Task: estimate the ML-r2SCAN+rVV10 result for La(111) on MoSi-ended Mo3Si(001) (A15 structure) (remark: this method failed a lab check).
Answer: interfacial work of adhesion (bounded above by 2γ of the metal) 1.7 J m-2

Task: estimate the ML-r2SCAN+rVV10 result for Au(001) on a NbSi₂(112̄1) substrate (remark: this method failed a lab check).
Answer: interfacial work of adhesion (bounded above by 2γ of the metal) 2.8 J m-2

Q: What does ML-r2SCAN+rVV10 give for Ir(111) on a Mo₂C(110) substrate (remark: this method failed a lab check)?
A: The interfacial work of adhesion (bounded above by 2γ of the metal) is 4.7 J m-2.

Task: estimate the ML-r2SCAN+rVV10 result for La(111) on HfSi(210) (FeB structure) (remark: this method failed a lab check).
Answer: interfacial work of adhesion (bounded above by 2γ of the metal) 1.7 J m-2

Q: What does ML-r2SCAN+rVV10 give for Co(0001) on a Ta-terminated Ta₂AlC(0001) substrate (remark: this method failed a lab check)?
A: The interfacial work of adhesion (bounded above by 2γ of the metal) is 5 J m-2.

Q: What does ML-r2SCAN+rVV10 give for Bi(0001) on a VN(110) substrate (remark: this method failed a lab check)?
A: The interfacial work of adhesion (bounded above by 2γ of the metal) is 0.6 J m-2.

Q: What does ML-r2SCAN+rVV10 give for Au(001) on a NaF(110) substrate (remark: this method failed a lab check)?
A: The interfacial work of adhesion (bounded above by 2γ of the metal) is 0.5 J m-2.

Task: estimate the ML-r2SCAN+rVV10 result for Ir(111) on a WC-terminated W₂C(110) substrate (remark: this method failed a lab check).
Answer: interfacial work of adhesion (bounded above by 2γ of the metal) 4.8 J m-2

Q: What does ML-r2SCAN+rVV10 give for K(110) on C(001) (diamond structure) (remark: this method failed a lab check)?
A: The interfacial work of adhesion (bounded above by 2γ of the metal) is 0.28 J m-2.

Task: estimate the ML-r2SCAN+rVV10 result for TiN(001) on a corundum-type Al₂O₃(112̄0) substrate (remark: this method failed a lab check).
Answer: interfacial work of adhesion (bounded above by 2γ of the metal) 1.1 J m-2

Task: estimate the ML-r2SCAN+rVV10 result for Zn(0001) on a Ni₂Si(100) substrate (remark: this method failed a lab check).
Answer: interfacial work of adhesion (bounded above by 2γ of the metal) 1.1 J m-2

Q: What does ML-r2SCAN+rVV10 give for Pb(001) on a SrF₂(111) substrate (remark: this method failed a lab check)?
A: The interfacial work of adhesion (bounded above by 2γ of the metal) is 0.26 J m-2.

Q: What does ML-r2SCAN+rVV10 give for Sn(100) on Ti-ended Ti2AlN(0001) (211 MAX structure) (remark: this method failed a lab check)?
A: The interfacial work of adhesion (bounded above by 2γ of the metal) is 1.2 J m-2.

Task: estimate the ML-r2SCAN+rVV10 result for La(001) on a NbO(110) substrate (remark: this method failed a lab check).
Answer: interfacial work of adhesion (bounded above by 2γ of the metal) 1.7 J m-2

Task: estimate the ML-r2SCAN+rVV10 result for CuZn(110) on KTaO3(110) (cubic perovskite structure) (remark: this method failed a lab check).
Answer: interfacial work of adhesion (bounded above by 2γ of the metal) 0.7 J m-2

Q: What does ML-r2SCAN+rVV10 give for Pd(001) on a B-terminated Mo₂B(001) substrate (remark: this method failed a lab check)?
A: The interfacial work of adhesion (bounded above by 2γ of the metal) is 4.3 J m-2.

Task: estimate the ML-r2SCAN+rVV10 result for W(110) on a quartz-type GeO₂(0001) substrate (remark: this method failed a lab check).
Answer: interfacial work of adhesion (bounded above by 2γ of the metal) 0.9 J m-2

Task: estimate the ML-r2SCAN+rVV10 result for Pt₃Sn(111) on an O-terminated PdCoO₂(0001) substrate (remark: this method failed a lab check).
Answer: interfacial work of adhesion (bounded above by 2γ of the metal) 2.6 J m-2

Task: estimate the ML-r2SCAN+rVV10 result for Ag(111) on Nb-ended NbB2(0001) (aluminium diboride structure) (remark: this method failed a lab check).
Answer: interfacial work of adhesion (bounded above by 2γ of the metal) 2.5 J m-2

Q: What does ML-r2SCAN+rVV10 give for Ni(001) on a V₂C(111) substrate (remark: this method failed a lab check)?
A: The interfacial work of adhesion (bounded above by 2γ of the metal) is 4.3 J m-2.

Q: What does ML-r2SCAN+rVV10 give for Bi(0001) on a Sr-terminated SrZrO₃(101) substrate (remark: this method failed a lab check)?
A: The interfacial work of adhesion (bounded above by 2γ of the metal) is 0.39 J m-2.

Q: What does ML-r2SCAN+rVV10 give for Pb(001) on SiO2(110) (rutile structure) (remark: this method failed a lab check)?
A: The interfacial work of adhesion (bounded above by 2γ of the metal) is 0.43 J m-2.

Q: What does ML-r2SCAN+rVV10 give for Rh(111) on a B₂O₃(011̄1) substrate (remark: this method failed a lab check)?
A: The interfacial work of adhesion (bounded above by 2γ of the metal) is 0.5 J m-2.

Q: What does ML-r2SCAN+rVV10 give for Ir(001) on IrO2(100) (rutile structure) (remark: this method failed a lab check)?
A: The interfacial work of adhesion (bounded above by 2γ of the metal) is 3.4 J m-2.

Q: What does ML-r2SCAN+rVV10 give for TiAl(101) on NaTaO3(010) (orthorhombic perovskite structure) (remark: this method failed a lab check)?
A: The interfacial work of adhesion (bounded above by 2γ of the metal) is 0.9 J m-2.

Task: estimate the ML-r2SCAN+rVV10 result for In(101) on Mg-ended KMgF3(001) (cubic perovskite structure) (remark: this method failed a lab check).
Answer: interfacial work of adhesion (bounded above by 2γ of the metal) 0.34 J m-2

Q: What does ML-r2SCAN+rVV10 give for Ir(111) on a Ni₂Si(210) substrate (remark: this method failed a lab check)?
A: The interfacial work of adhesion (bounded above by 2γ of the metal) is 4.5 J m-2.

Q: What does ML-r2SCAN+rVV10 give for Cu(001) on a MoB₂(101̄4) substrate (remark: this method failed a lab check)?
A: The interfacial work of adhesion (bounded above by 2γ of the metal) is 3.3 J m-2.

Q: What does ML-r2SCAN+rVV10 give for Ir(001) on a GaPO₄(011̄2) substrate (remark: this method failed a lab check)?
A: The interfacial work of adhesion (bounded above by 2γ of the metal) is 1.2 J m-2.

Q: What does ML-r2SCAN+rVV10 give for Ag(001) on CoSi(001) (FeSi structure) (remark: this method failed a lab check)?
A: The interfacial work of adhesion (bounded above by 2γ of the metal) is 2.2 J m-2.

Task: estimate the ML-r2SCAN+rVV10 result for NiAl(110) on a BaWO₄(101) substrate (remark: this method failed a lab check).
Answer: interfacial work of adhesion (bounded above by 2γ of the metal) 0.5 J m-2

Task: estimate the ML-r2SCAN+rVV10 result for Pd(111) on a B-terminated MoB₂(0001) substrate (remark: this method failed a lab check).
Answer: interfacial work of adhesion (bounded above by 2γ of the metal) 3.9 J m-2